A fitted model's guesses for materials that may not exist.

With ML-r2SCAN+U, we obtain for the Cs–Fe antisite pair in CsFe(CO3)2 (R-3) (charge: 0) a site-exchange energy for two neighboring atoms of 4.9 eV.
Calculations on the Sb–Y antisite pair in TbYSb2Te8 (Immm) (charge: 0) with ML-r²SCAN yield a site-exchange energy for two neighboring atoms of 0.2 eV.
Calculations on K and Ir on each other's sites in KIrP (Cmce) (charge: 0) with ML-r²SCAN yield a site-exchange energy for two neighboring atoms of 4.6 eV.
With ML-r²SCAN, we obtain for Sr and Ta on each other's sites in Sr3Ta4Mn9O24 (P-42m) (charge: 0) a site-exchange energy for two neighboring atoms of 3.6 eV.
With ML-r²SCAN, we obtain for the Ge–Co antisite pair in Co3Ge4Ir9 (Ia-3) (charge: 0) a site-exchange energy for two neighboring atoms of 0.9 eV.
Calculations on the Ta–Ni antisite pair in NiTa3S6 (P6322) (charge: 0) with ML-r²SCAN yield a site-exchange energy for two neighboring atoms of 2.3 eV.
Calculations on La and Sc on each other's sites in La3ScO6 (P3m1) (charge: 0) with ML-r²SCAN yield a site-exchange energy for two neighboring atoms of 1.2 eV.
Calculations on V and Zr on each other's sites in ZrV7N8 (Fm-3m) (charge: 0) with ML-r²SCAN yield a site-exchange energy for two neighboring atoms of 0.0 eV.